Surrogate-model predictions for materials that may not exist (not calculations):

Mg3AlN3 (P63/mmc) by ML-r²SCAN -> electronic polarisability 11 Å³ per formula unit
orthorhombic Sc4AgTi3 (#25) by ML-r²SCAN -> longitudinal sound speed 5.3 km/s
CsGdMgTe3 (Cmcm) by ML-r2SCAN+rVV10 -> formation energy with spin-orbit coupling -1.4 eV/atom
triclinic VSb3(PO4)6 (#1) by ML-r2SCAN+U -> hole density of states mass 15 m_e